Values estimated by a neural network for known or invented materials (not first-principles results):

compound; method; remark; predicted gap with tail states [eV]
amorphous SiO2-La2O3-Ta2O5 (molar ratio 88.9:7.8:3.3); ML-DFT-HSE06; a learned potential made the glass; 5.69